# Surrogate-model predictions for possibly hypothetical materials (not calculations)

We ran ML-r2SCAN on monoclinic TiTlNaO3 (C2/c, No. 15) (remark: without LO-TO splitting) and found that its highest zone-center phonon frequency is 794 cm-1.

We ran ML-r²SCAN+rVV10 on hexagonal W3Se4O2 (P-6m2, No. 187) (remark: without LO-TO splitting) and found that its highest zone-center phonon frequency is 602 cm-1.

When monoclinic Be2Ge2As3N (C2, No. 5) is calculated with ML-r2SCAN (remark: without LO-TO splitting), the highest zone-center phonon frequency is 757 cm-1.

When rhombohedral Ta7ZrCaAg7O24 (R3, No. 146) is calculated with ML-r²SCANh (remark: without LO-TO splitting), the highest zone-center phonon frequency is 923 cm-1.

We ran ML-r2SCAN on B3Fe2O10 (C2/m) (remark: without LO-TO splitting) and found that its highest zone-center phonon frequency is 1432 cm-1.

We ran ML-r2SCAN on monoclinic Rh2ThO2Se2 (C2/m, No. 12) (remark: without LO-TO splitting) and found that its highest zone-center phonon frequency is 540 cm-1.

We ran ML-r²SCAN+U on trigonal Ni8Nb3Sc3BO22 (P3_2, No. 145) (remark: without LO-TO splitting) and found that its highest zone-center phonon frequency is 948 cm-1.

We ran ML-r2SCAN on monoclinic Pt4NiCu3Al12Ca4 (C2/c, No. 15) (remark: without LO-TO splitting) and found that its highest zone-center phonon frequency is 367 cm-1.

When monoclinic Mn3Pt2O8 (C2/m, No. 12) is calculated with ML-r²SCAN+U (remark: without LO-TO splitting), the highest zone-center phonon frequency is 672 cm-1.

We ran ML-r2SCAN on Mg(OH)Cl (Pnma) (remark: without LO-TO splitting) and found that its highest zone-center phonon frequency is 3775 cm-1.

We ran ML-r²SCAN+rVV10 on tetragonal Co3FeMg2Se6 (P4/nmm, No. 129) (remark: without LO-TO splitting) and found that its highest zone-center phonon frequency is 301 cm-1.

When triclinic VGaO4 (P-1, No. 2) is calculated with ML-r2SCAN (remark: without LO-TO splitting), the highest zone-center phonon frequency is 992 cm-1.